Estimates for ideal, clean interfaces

{"formula": "NiSi₂(111) [Fm3̄m] on Al₄C₃(0001) [R3̄m]", "xc": "ML-predicted r2SCAN+rVV10", "remark": "this method failed a lab check: work of separation", "ideal work of separation (W_sep) [J m⁻²]": 1}